Estimated by a model fitted to DFT

- film of cubic BaMoO3(111) on cubic V3Sb(100): ML-predicted r²SCAN+rVV10 work of separation 2.96 J/m2
- film of rhombohedral SnSb2Te4(0001) on trigonal SrMg2As2(0001): ML-predicted r²SCAN+rVV10 work of separation 0.55 J/m2
- film of tetragonal MgF2(100) on tetragonal BaCu2O2(001): ML-predicted r²SCAN+rVV10 work of separation 0.59 J/m2
- film of cubic ZrN(100) on hexagonal Ti3Al(10-10): ML-predicted r²SCAN+rVV10 work of separation 2.75 J/m2
- film of cubic MgAg(111) on rhombohedral Ba3Nb2O8(0001): ML-predicted r²SCAN+rVV10 (remark: this method failed a lab check: work of separation) work of separation 0.39 J/m2
- film of cubic Pd3Sn(100) on rhombohedral Ni3Se2(11-20): ML-predicted r²SCAN+rVV10 work of separation 3.17 J/m2
- film of tetragonal MoO2(100) on hexagonal Nb4AlC3(0001): ML-predicted r²SCAN+rVV10 work of separation 3.59 J/m2
- film of orthorhombic Ca2SiO4(100) on rhombohedral KDyS2(10-14): ML-predicted r²SCAN+rVV10 work of separation 0.85 J/m2